Predictions of a model fitted to DFT for known or invented materials (not calculations):

When Mo₂CuNaS₄ [P-6m2, #187] is calculated with ML-r2SCAN+U, the m_e* is 0.71 mₑ.
We ran ML-r2SCAN+U on Ni₃CaSr₃BaO₈ [P-43m, #215] and found that its m_e* is 1.79 mₑ.